Approximate values from a learned model for possibly hypothetical materials:

Rb2MnH6 (No. 225) | ML-r2SCAN+U+rVV10 | largest gap in the vibrational density of states (VDOS): 575 cm^-1
CsLa2AgSe4 (No. 63) | ML-r2SCAN+rVV10 | largest gap in the vibrational density of states (VDOS): 3 cm^-1
Hf5BeCu3 (No. 193) | ML-DFT-r2SCAN | largest gap in the vibrational density of states (VDOS): 178 cm^-1
GdScAl3In3O12 (No. 206) | ML-DFT-r2SCAN | largest gap in the vibrational density of states (VDOS): 18 cm^-1
FeNi3Si2P10 (No. 2) | ML-DFT-r2SCAN | largest gap in the vibrational density of states (VDOS): 6 cm^-1
Ba3Eu2Co2Ir3O15 (No. 166) | ML-DFT-r2SCAN | largest gap in the vibrational density of states (VDOS): 42 cm^-1
K9Sc3PbCl22 (No. 85) | ML-r2SCAN+rVV10 | largest gap in the vibrational density of states (VDOS): 33 cm^-1
Ti7VInSb3 (No. 166) | ML-DFT-r2SCAN | largest gap in the vibrational density of states (VDOS): 3 cm^-1
MnGe2Br6 (No. 14) | ML-r2SCAN+U | largest gap in the vibrational density of states (VDOS): 11 cm^-1
Cu2BrO4 (No. 88) | ML-DFT-r2SCAN | largest gap in the vibrational density of states (VDOS): 56 cm^-1
Mg3MoO6 (No. 146) | ML-DFT-r2SCAN | largest gap in the vibrational density of states (VDOS): 42 cm^-1
NiZrS (No. 198) | ML-DFT-r2SCAN | largest gap in the vibrational density of states (VDOS): 48 cm^-1